According to ML-DFT-r2SCAN, Th3TaN4 (C2/m, no. 12) has a shear modulus μ of 99 GPa.
According to ML-DD-RSH-CAM, O vacancy in C14H8Cu2F6O (C2/c) (remark: further charges may be stable) has an ε(0/-1) − Ev of 3.88 eV.
According to ML-r2SCAN+rVV10 with HSE06 band edges, a Rh_Al center in BAl3Sb4 (P-43m, no. 215) (at the allowed chemical potentials that minimize its formation energy) (remark: further charges may be stable) has a defect formation energy at mid-gap of 2.89 eV.
According to an ML model of a learned potential, non-crystalline Ge₄₄Se₄₂S₁₄ has a dens. of 4.26 g/cc.
At the ML-DFT-r2SCAN level, Dy2Rh2Pb (P4/mbm, no. 127) shows a ρ(300 K) of 42.4 μΩ cm.
According to ML-r2SCAN+rVV10, NbBO4(100) (I41/amd) on SnC(110) (F-43m) (remark: this method failed a lab check) has a W_sep of 1.70 J/m2.
At the ML-r2SCAN+rVV10 with HSE06 band edges level, a Se_Br center in CsNiCl3-type cesium cadmium bromide (remark: further charges may be stable) shows an ε(0/-1) − Ev of 1.72 eV.
At the ML-r2SCAN+rVV10 with HSE06 band edges level, Ag(111) on BaWO4(101) (scheelite structure) shows an n-type Schottky barrier of 2.99 eV.
According to ML-r2SCAN+rVV10 with HSE06 band edges, ML α-In2Se3 (tetrahedral In down) contacted by TiN(110) (remark: this method failed a lab check) has an n-type Schottky barrier of 0.26 eV.
According to ML-r2SCAN+U, BaMnGe2O6 (C2/c, no. 15) (remark: without LO-TO splitting) has a maximum zone-center phonon frequency (no LO-TO splitting) of 826 cm-1.
At the ML-r2SCAN with hybrid band edges level, an amorphous Al0.9B0.1O1.5/4H-SiC gate stack (remark: a learned potential made the glass; this method failed a lab check) shows a conduction band offset ΔEc (positive if lower in 4H-SiC) of 1.11 eV.
At the ML-r2SCAN+rVV10 level, amorphous Ge43Se32S9Te16 (remark: a learned potential made the glass) shows a formation energy of -0.10 eV atom⁻¹.
At the ML-DFT-r2SCAN level, Rh3In3Ga (R-3m) shows a compression modulus of 141 GPa.
At the ML-r2SCAN, quasi-harmonic to first order level, CrCo4Si2Te (Fm-3m, no. 225) shows an average linear CTE at 300 K (r2SCAN) of 11.8 10⁻⁶/K.
According to ML-DFT-r2SCAN, amorphous Fe0.51Si0.35B0.14 (remark: a learned potential made the glass) has a formation energy of -0.03 eV atom⁻¹.
According to ML-DFT-r2SCAN, YInCO (P63mc, no. 186) (remark: without LO-TO splitting) has a maximum zone-center phonon frequency (no LO-TO splitting) of 663 cm-1.